Machine-learning estimates, not calculations

surrogate HSE06 gives a complex of a Na atom at an interstitial site and interstitial Na in diamond cubic Si [Fd-3m] a neutral complex dissociation energy of -0.03 eV.
ML-HSE06 predicts that a C atom occupying a N site paired with N in place of one Ga atom in wurtzite GaN has a defect-pair binding energy for C_N(+1) + N_Ga(+2) + h⁺ → C_N–N_Ga(+4) of 2.53 eV.
ML-HSE06 gives a C_Si substitution paired with a Na atom at an interstitial site in β-Si3N4 a binding energy of the pair in charge state +1 of 0.64 eV.
ML-estimated HSE06 predicts that a nearest-neighbor pair of Li in place of one Hf atom and a La atom occupying a Hf site in m-HfO2 has a binding energy (positive if they attract) (between neutral defects) of 1.52 eV.
surrogate HSE06 gives the nearest-neighbour configuration of substitutional Re on the Zr site and Ti substituting for Hf in HfZrO4 [Pc] (an ordered alloy) a stabilization energy of the pair in Re_Zr(0) + Ti_Hf(-1) → Re_Zr–Ti_Hf(-1) of 0.15 eV.
surrogate HSE06 predicts that a S_N substitution beside indium in place of one aluminum atom in wurtzite AlN has a binding energy with the Fermi level at mid-gap of -0.08 eV.
ML-predicted HSE06 gives a single H interstitial directly beside Pt on the Ge sublattice in SiGe, ordered as zinc blende (the real alloy is random) an equilibrium binding energy at the conduction band's bottom of 0.52 eV.
ML-HSE06 predicts that Re on Al's site next to Ta on Al's site in rhombohedral LaAlO3 [R-3c] has a binding energy, neutral complex from neutral partners of 0.97 eV.
ML-predicted HSE06 predicts that P substituting for Zn as a nearest neighbour of substitutional C on the Zn site in wurtzite ZnO [P63mc] has a binding energy (positive if they attract) (C_Zn(+2) + P_Zn(+1) → C_Zn–P_Zn(+3)) of 0.6 eV.
surrogate HSE06 gives Pt on the Ge sublattice directly beside Mg substituting for Ge in germanium a charge-neutral pair binding energy of 1.18 eV.
surrogate HSE06 gives Ag on the Al sublattice in the first coordination shell of one Hf atom in place of a host Al atom in theta-Al2O3 a pair binding energy at total charge -3 of -0.24 eV.
surrogate HSE06 predicts that calcium in place of one indium atom paired with a zinc vacancy in InGaZnO4 [P2/m] (an ordered alloy) has a charge-neutral pair binding energy of 1.41 eV.
ML-estimated HSE06 gives a complex of a single F interstitial and Sc substituting for Si at nearest-neighbour separation in Si2N2O [Cmc21] a binding energy with pair and constituents neutral of 1.55 eV.
ML-HSE06 gives the Li_i defect immediately neighbouring the Ni_i defect in beta-Ga2O3 a complex binding energy, Li_i(+1) + Ni_i(+1) → Li_i–Ni_i(+2) of -0.31 eV.
ML-predicted HSE06 gives the B_Si-Ba_Hf complex in hafnon, HfSiO4 a binding energy of the complex formed via B_Si(+1) + Ba_Hf(0) → B_Si–Ba_Hf(+1) of 1.76 eV.
ML-HSE06 predicts that Ba on Be's site next to Zr on Be's site in wurtzite BeO has a binding energy (Fermi level at the conduction band's bottom) of 0.4 eV.